Estimated by a model fitted to DFT

compound & method & interface separation energy [J m⁻²] \\
\hline
cementite-type Cr3C(001) on tetragonal ZrSiSe(001) & surrogate r2SCAN+rVV10 & 2.25 \\